These calculated values have been blurred a little, so none is exact

Crystal; Symmetry; Case; Method; Remark; Result
monoclinic HfO2; P21/c; Sr on Hf's site next to interstitial Cu; approximate HSE06; the host may rearrange around Sr_Hf–Cu_i(-3); E(-/3-) - E_VBM 5.38 eV
theta-aluminum oxide; -; substitutional N impurity at the O site (N_O); approximate HSE06; -; E(+/0) - E_VBM 0.98 eV
zinc-blende ZnSe; F-43m; vacancy-assisted diffusion of substitutional Ti on Zn sites, charge state 0; approximate HSE06; -; migration energy (Em) for three-dimensional transport 1.37 eV
zinc-blende gallium arsenide; -; substitutional C impurity at the As site next to a Li interstitial (C_As–Li_i); approximate HSE06; -; binding energy (positive if bound) for (C_As–Li_i)^0 formed from C_As^- + Li_i^+ 0.5 eV
anatase TiO2; I41/amd; Al on Ti's site; approximate HSE06; -; E_CBM - E(0/-) 2.44 eV
Si2N2O; Cmc21; vacancy of N next to interstitial H; approximate HSE06; "v_N–H_i(+4) may not be converged; v_N–H_i can rearrange into a lower defect; at or just beyond a band edge in HSE06"; E(4+/2+) - E_VBM -0.23 eV
HZO; Pc; substitutional Y impurity at the Hf site next to a substitutional Y impurity at the Hf site (Y_Hf–Y_Hf), an ordered alloy; approximate HSE06; "the host may rearrange around Y_Hf–Y_Hf(+1); the host may rearrange around Y_Hf(+1)"; binding energy (positive if bound) for (Y_Hf–Y_Hf)^+ formed from Y_Hf^0 + Y_Hf^+ 0.03 eV
cubic diamond (carbon); -; Al on a lattice site next to Mg on a lattice site (Al_C–Mg_C); approximate HSE06; -; binding energy (positive if bound) for Fermi energy at mid-gap 3.18 eV
β-gallium(III) oxide; -; substitutional In impurity at the Ga site next to a substitutional N impurity at the O site (In_Ga–N_O); approximate HSE06; "In_Ga–N_O(+5) can rearrange into a lower defect; the host may rearrange around In_Ga–N_O(+5); In_Ga–N_O(+5) may not be converged; In_Ga–N_O(+4) can rearrange into a lower defect; In_Ga–N_O(+4) has rearranged away from the named sites; In_Ga–N_O(+4) may not be converged; the host may rearrange around In_Ga–N_O(+4)"; E(5+/4+) - E_VBM 0.65 eV
bixbyite In2O3; Ia-3; Al on In's site next to Hf on In's site; approximate HSE06; -; binding energy (positive if bound) for neutral defects 0.47 eV
calcium fluoride; Fm-3m; substitutional La impurity at the Ca site next to a substitutional La impurity at the Ca site (La_Ca–La_Ca); approximate HSE06; -; binding energy (positive if bound) for (La_Ca–La_Ca)^0 formed from La_Ca^0 + La_Ca^0 0.88 eV
hexagonal gallium nitride; -; substitutional P impurity at the N site next to a F interstitial (P_N–F_i); approximate HSE06; -; E(3+/+) - E_VBM 1.17 eV